Values estimated by a neural network (not simulated directly).

compound  symmetry  case  method  remark  result
O$_{5}$TeW  Cc  -  ML-r2SCAN  -  static ε$_{r}$ 27.4
Li$_{2}$O$_{6}$PtTe$_{2}$  C2/m  -  ML-r2SCAN  -  m$_{h}$* 3.03 m_0
amorphous Se77La23 oxide  -  -  ML-r2SCAN  a learned potential made the glass  predicted gap with tail states 3.26 eV
LaO$_{2}$  C2/m  -  ML-HSE06  -  ε$_{inf}$ 3.78
O$_{4}$ScW  P2/c  -  ML-r2SCAN+U and HSE06  -  ε$_{inf}$ 5.08
Co host with Ba solute at T = 400 K  -  -  ML-r2SCAN  -  intergranular segregation free energy -2.22 eV
Co$_{0.85}$Al$_{0.05}$Mg$_{0.02}$B$_{0.08}$ metallic glass  -  -  ML-r2SCAN  a learned potential made the glass  energy of formation ΔE$_{f}$ 0.05 eV atom⁻¹
BaFe$_{3}$O$_{6}$Rb  C222$_{1}$  nitrogen substituting for oxygen (N$_{\mathrm{O}}$)  ML-HSE06  further charges may be stable  (1+/0) charge transition level above the VBM 0.93 eV
a-HfO$_{2}$ with a crystalline Zr$_{3}$MoC$_{4}$ overlayer, with 7 O/nm² at the interface  -  -  ML-r2SCAN  a learned potential made the glass; this method failed a lab check  gate electrode EWF 3.89 eV
Si/Ge$_{0.84375}$Si$_{0.15625}$ (substrate: Si(001))  -  -  ML-HSE06 + SOC  this method failed a lab check  E$_{v}$(first layer) - E$_{v}$(second layer) -0.88 eV
a-Si$_{0.54}$Mg$_{0.46}$O$_{1.54}$  -  -  an ML model of a learned potential  -  mass density (ρ) 2.56 g/cc
Fe$_{7}$Rh  Immm  Rh–Fe antisite pair, charge: 0  ML-r2SCAN  -  defect formation energy E$_{form}$ of a closely spaced antisite pair -0.13 eV
FeO$_{6}$RhSr$_{3}$  R$\bar{3}$c  -  ML-r2SCAN+U  -  bulk modulus K 129 GPa
Ba$_{6}$O$_{3}$SSe$_{2}$  Pnma  -  ML-r2SCAN+rVV10  -  m$_{h}$* 1.31 m_0
CsAmS2  R-3m  -  ML-r2SCAN+rVV10  -  plasma frequency 1.26 eV
CeCu2Ti2  I4/mmm  -  ML-r2SCAN  -  shear modulus 34.6 GPa
Mg$_{2}$O$_{4}$Pt  P$\bar{6}$2m  -  ML-r2SCAN  -  shear modulus 69 GPa
a-Hf$_{0.32}$In$_{0.3}$Zn$_{0.23}$P$_{0.15}$O$_{1.7}$  -  -  ML-r2SCAN+rVV10  a learned potential made the glass  Young's modulus (Y) 102 GPa
BaBe4Te4S  P213  -  ML-r2SCAN+rVV10  -  bulk modulus K 51.5 GPa
SmInCl3  C2/m  -  ML-r2SCAN+rVV10  -  shear modulus 7.5 GPa
Au(111)/Ag$_{3}$PO$_{4}$(100) Schottky contact  -  -  ML-r2SCAN+rVV10 with HSE06 band edges  this method failed a lab check  E$_{c}$ − E$_{F}$ at the interface 0.70 eV
Ge3TeS2  P-3m1  -  ML-HSE06  -  predicted energy band gap 0.18 eV
Au$_{2}$FeO$_{24}$Ti$_{4}$Y$_{9}$  P2$_{1}$  -  ML-r2SCAN+U  -  predicted energy band gap 1.85 eV
TaTi4Nb7Mo4O40  P21/m  -  ML-r2SCAN  -  bulk modulus K 91 GPa